Estimated by a model fitted to DFT

TaSe₃(001) (P2₁/m)/InGaSb₂(112) (P-4m2) [zincblende (110)] by surrogate r²SCAN+rVV10 (remark: this method failed a lab check: work of separation) -> separation work 0.4 J m-2
PdCoO₂(0001) (R-3m)/In₂Si₂O₇(010) (C2/m) by surrogate r²SCAN+rVV10 (remark: this method failed a lab check: work of separation) -> separation work 2.41 J m-2
IrO₂(100) (P4₂/mnm)/Cr₃Si(100) (Pm-3n) by surrogate r²SCAN+rVV10 -> separation work 4.69 J m-2
TiRu(110) (Pm-3m)/Ag₂BaS₂(0001) (P-3m1) by surrogate r²SCAN+rVV10 (remark: this method failed a lab check: work of separation) -> separation work 1.65 J m-2